Surrogate-model predictions

beta-Si3N4 (No. 176), defect pair of B incorporated on the Si sublattice and Zn incorporated on the Si sublattice | ML-estimated HSE06 (remark: shallow levels aren't counted) | (0/-1) acceptor level above the valence band 0.64 eV
monoclinic ZrO2 (No. 14), defect pair of P incorporated on the Zr sublattice and an interstitial Cr atom | estimated HSE06 (remark: shallow levels aren't counted) | (-2/-3) triple acceptor level above the valence band 4.84 eV
fluorite CaF2, defect pair of Ge incorporated on the Ca sublattice and an interstitial vanadium atom | ML-estimated HSE06 (remark: shallow levels aren't counted) | (-1/-2) double acceptor level above the valence band 8.22 eV
AlN, defect pair of I incorporated on the N sublattice and P incorporated on the Al sublattice | ML-HSE06 (remark: shallow levels aren't counted) | (+4/+2) transition level above the valence band 2.47 eV
fluorite CeO2, defect pair of Nb incorporated on the Ce sublattice and an interstitial C atom | ML-estimated HSE06 (remark: shallow levels aren't counted) | (+3/+1) transition level above the valence band 2.47 eV
GaN, defect pair of an interstitial Be atom and the Ga self-interstitial | surrogate HSE06 (remark: shallow levels aren't counted) | (+2/+1) double donor level above the valence band 2.59 eV
monoclinic HfO2, defect pair of Ba incorporated on the Hf sublattice and Mo incorporated on the Hf sublattice | ML-predicted HSE06 (remark: shallow levels aren't counted) | (0/-1) acceptor level above the valence band 3.15 eV
4H-SiC, defect pair of B incorporated on the C sublattice and an interstitial F atom | ML-estimated HSE06 (remark: shallow levels aren't counted) | (0/-2) transition level above the valence band 2.07 eV
beta-Ga2O3 (C2/m), vacancy of O next to interstitial Ga | ML-estimated HSE06 (remark: shallow levels aren't counted) | (+3/+1) transition level above the valence band 3.56 eV
C (Fd-3m), Nb on C's site next to interstitial Be | ML-predicted HSE06 (remark: shallow levels aren't counted) | (+2/+1) double donor level above the valence band 1.58 eV
sinoite (Si2N2O), defect pair of S incorporated on the O sublattice and Sc incorporated on the Si sublattice | estimated HSE06 (remark: shallow levels aren't counted) | (0/-1) acceptor level above the valence band 2.2 eV
α-quartz SiO2, defect pair of N incorporated on the O sublattice and Sr incorporated on the Si sublattice | surrogate HSE06 (remark: shallow levels aren't counted) | (0/-1) acceptor level above the valence band 3.07 eV
Si, defect pair of a Zr substitutional and an interstitial vanadium atom | ML-predicted HSE06 (remark: shallow levels aren't counted) | (+2/+1) double donor level above the valence band 0.39 eV
ZrSiO4 (I41/amd), interstitial H next to interstitial Mn | estimated HSE06 (remark: shallow levels aren't counted) | (+5/+4) transition level above the valence band 0.67 eV
ordered Hf0.5Zr0.5O2 (No. 7), defect pair of B incorporated on the Hf sublattice and Ga incorporated on the Zr sublattice, an ordered alloy | ML-HSE06 (remark: shallow levels aren't counted) | (+1/0) donor level above the valence band 0.77 eV
antiferrodistortive SrTiO3, defect pair of S incorporated on the O sublattice and Sc incorporated on the Ti sublattice | estimated HSE06 (remark: shallow levels aren't counted) | (+5/+3) transition level above the valence band 1.16 eV
BN (No. 216), defect pair of Si incorporated on the B sublattice and an interstitial Cu atom | surrogate HSE06 (remark: shallow levels aren't counted) | (+2/0) transition level above the valence band 3.64 eV
α-Al2O3, defect pair of B incorporated on the Al sublattice and an O-site vacancy | ML-HSE06 (remark: shallow levels aren't counted) | (+1/0) donor level above the valence band 4.42 eV
bixbyite In2O3, defect pair of Ag incorporated on the In sublattice and Hf incorporated on the In sublattice | ML-predicted HSE06 (remark: shallow levels aren't counted) | (+1/0) donor level above the valence band 0.78 eV
InP, defect pair of As incorporated on the In sublattice and Sr incorporated on the In sublattice | ML-estimated HSE06 (remark: shallow levels aren't counted) | (0/-1) acceptor level above the valence band 1.16 eV
rutile SnO2 (No. 136), defect pair of Cl incorporated on the O sublattice and an O-site vacancy | estimated HSE06 (remark: shallow levels aren't counted) | (+3/+1) transition level above the valence band 2.04 eV
rutile TiO2 (No. 136), defect pair of Se incorporated on the O sublattice and an interstitial Co atom | ML-predicted HSE06 (remark: shallow levels aren't counted) | (+4/+2) transition level above the valence band 1.13 eV
zinc-blende GaSb (F-43m), F on Sb's site next to Zn on Ga's site | ML-estimated HSE06 (remark: shallow levels aren't counted) | (+1/-1) transition level above the valence band 0.51 eV
rhombohedral LaAlO3 (No. 167), defect pair of Cu incorporated on the La sublattice and the O self-interstitial | estimated HSE06 (remark: shallow levels aren't counted) | (0/-1) acceptor level above the valence band 1.5 eV
GaAs, defect pair of a Ga-site vacancy and an interstitial Na atom | estimated HSE06 (remark: shallow levels aren't counted) | (-1/-2) double acceptor level above the valence band 0.15 eV